Estimates, from a fitted model

# ML-estimated second-order elastic constant C44 [GPa]; ML-estimated hardness [HV]; ML-estimated thermal conductivity k [W/m·K]; ML-estimated polycrystalline Young's modulus [GPa]
Rb0.95K0.05F 9, 36, 1.6, 33.4
AgYF<sub>4</sub> 24, 210, 1.6, 77
La<sub>0.1</sub>Eu<sub>0.9</sub>PO<sub>4</sub> 55, 800, 5.0, 147
SnAs<sub>3</sub> (P6<sub>3</sub>/mmc) 29, 200, 13, 62
ZrZn<sub>13</sub> 53, 400, 38, 138
Sc<sub>2</sub>B 43, 574, 25, 130
Mg3Al 21, 130, 80, 56
Sr<sub>3</sub>Zn<sub>2</sub>Ag<sub>3</sub>SbO<sub>9</sub> 29, 505, 1.3, 98